ML-DFT (r2SCAN) predicts that Be₇V₂N₈ (space group Ia3̄, No. 206) has an E_form of -1.07 eV/atom. ML-r²SCAN+rVV10 gives P63mc InN(11-20) on P-42m AgIn5Se8(001) (remark: this method failed a lab check) a work of interfacial separation of 0.76 J/m^2. ML-DFT (r2SCAN) gives CaTa₆C₃S₆ (space group C2/m, No. 12) an E_form of -1.20 eV/atom. ML-DFT (r2SCAN) gives Pd4Ga (space group Fdd2) a free-carrier plasma frequency of 4.16 eV.